Q: What does ML-r2SCAN with HSE06's shift give for non-crystalline Si0.55B0.39P0.06O1.83 (remark: a learned potential made the glass; this method failed a lab check)?
A: The predicted Tauc gap is 8.1 eV.

Task: estimate the ML-r2SCAN with HSE06's shift result for non-crystalline Al0.54Si0.26Y0.2O1.63 (remark: a learned potential made the glass; this method failed a lab check).
Answer: predicted Tauc gap 6.2 eV

Task: estimate the ML-r2SCAN with HSE06's shift result for non-crystalline Ta0.61Ti0.25Y0.07Si0.07O2.27 (remark: a learned potential made the glass; this method failed a lab check).
Answer: predicted Tauc gap 4.4 eV

Q: What does ML-r2SCAN with HSE06's shift give for non-crystalline tin niobium oxynitride (Nb/(Sn+Nb) = 0.48, N/(N+O) = 0.05) (remark: a learned potential made the glass; this method failed a lab check)?
A: The predicted Tauc gap is 3.6 eV.

Task: estimate the ML-r2SCAN with HSE06's shift result for non-crystalline S0.59Se0.27Sb0.14 (remark: a learned potential made the glass; this method failed a lab check).
Answer: predicted Tauc gap 1.7 eV

Task: estimate the ML-r2SCAN with HSE06's shift result for amorphous (HfO₂)₀.₅₈₇(SiO₂)₀.₃₂₆(Al₂O₃)₀.₀₈₇ (remark: a learned potential made the glass; this method failed a lab check).
Answer: predicted Tauc gap 5.8 eV

Q: What does ML-r2SCAN with HSE06's shift give for non-crystalline P0.43In0.34Ge0.13Se0.1 (remark: a learned potential made the glass; this method failed a lab check)?
A: The predicted Tauc gap is 1.2 eV.

Q: What does ML-r2SCAN with HSE06's shift give for non-crystalline Si0.51Te0.39Ge0.1 (remark: a learned potential made the glass; this method failed a lab check)?
A: The predicted Tauc gap is 0.9 eV.

Task: estimate the ML-r2SCAN with HSE06's shift result for non-crystalline Ti0.73B0.27O1.87 (remark: a learned potential made the glass; this method failed a lab check).
Answer: predicted Tauc gap 4.1 eV

Task: estimate the ML-r2SCAN with HSE06's shift result for non-crystalline Al0.31Sr0.27Si0.24Hf0.18O1.58 (remark: a learned potential made the glass; this method failed a lab check).
Answer: predicted Tauc gap 6.0 eV

Task: estimate the ML-r2SCAN with HSE06's shift result for non-crystalline Ta0.36Lu0.3Te0.17Sc0.17O1.94 (remark: a learned potential made the glass; this method failed a lab check).
Answer: predicted Tauc gap 4.4 eV

Task: estimate the ML-r2SCAN with HSE06's shift result for non-crystalline Se0.71Sb0.19Ge0.1 (remark: a learned potential made the glass; this method failed a lab check).
Answer: predicted Tauc gap 1.5 eV